Surrogate-model predictions

C [Fd-3m], O migration by the vacancy mechanism, diamond-cubic, on C's site, paired with a vacancy of C, charge 0 by estimated hybrid DFT (HSE06) → migration barrier 6.46 eV